These calculated values have been blurred a little, so none is exact

Task: estimate the approximate HSE06 result for Ca replacing Hf neighboring Sr replacing Hf in monoclinic HfO2 [P2_1/c] (remark: the host may rearrange around Ca_Hf–Sr_Hf(0); the host may rearrange around Ca_Hf(0); the host may rearrange around Sr_Hf(0)).
Answer: binding energy Eb (neutral defects, > 0 is attractive) 1.2 eV